Output of a DFT surrogate for real and hypothetical materials (not first-principles results)

Q: What does ML-r2SCAN+rVV10 give for a stack of two Zr2SiAsTe2 monolayers (remark: this method failed a lab check)?
A: The separation work is 0.412 J/m2.

Q: What does ML-r2SCAN+rVV10 give for a stack of two NbFeTe4 monolayers (remark: this method failed a lab check)?
A: The separation work is 0.365 J/m2.

Q: What does ML-r2SCAN+rVV10 give for bilayer ReSeTe (remark: this method failed a lab check)?
A: The separation work is 0.336 J/m2.

Q: What does ML-r2SCAN+rVV10 give for bilayer SnPO3F (remark: this method failed a lab check)?
A: The separation work is 0.312 J/m2.

Task: estimate the ML-r2SCAN+rVV10 result for a stack of two SiSb monolayers (remark: this method failed a lab check).
Answer: separation work 0.275 J/m2

Q: What does ML-r2SCAN+rVV10 give for a stack of two NbRhBr4 monolayers (remark: this method failed a lab check)?
A: The separation work is 0.238 J/m2.

Task: estimate the ML-r2SCAN+rVV10 result for a stack of two CsSe monolayers (remark: this method failed a lab check).
Answer: separation work 0.261 J/m2

Task: estimate the ML-r2SCAN+rVV10 result for a stack of two SbRhTe4 monolayers (remark: this method failed a lab check).
Answer: separation work 0.452 J/m2

Q: What does ML-r2SCAN+rVV10 give for a stack of two VS monolayers (remark: this method failed a lab check)?
A: The separation work is 0.403 J/m2.

Task: estimate the ML-r2SCAN+rVV10 result for a stack of two GaSiSe monolayers (remark: this method failed a lab check).
Answer: separation work 0.249 J/m2

Task: estimate the ML-r2SCAN+rVV10 result for a stack of two AgAcAs2Se6 monolayers (remark: this method failed a lab check).
Answer: separation work 0.301 J/m2

Q: What does ML-r2SCAN+rVV10 give for a stack of two TaSn2Te2 monolayers (remark: this method failed a lab check)?
A: The separation work is 0.372 J/m2.

Q: What does ML-r2SCAN+rVV10 give for a stack of two GaTaSe4 monolayers (remark: this method failed a lab check)?
A: The separation work is 0.302 J/m2.

Task: estimate the ML-r2SCAN+rVV10 result for a stack of two SbI3 monolayers (remark: this method failed a lab check).
Answer: separation work 0.192 J/m2

Q: What does ML-r2SCAN+rVV10 give for bilayer Pd(OH)2 (remark: this method failed a lab check)?
A: The separation work is 0.729 J/m2.

Q: What does ML-r2SCAN+rVV10 give for a stack of two HfCl2 monolayers (remark: this method failed a lab check)?
A: The separation work is 0.256 J/m2.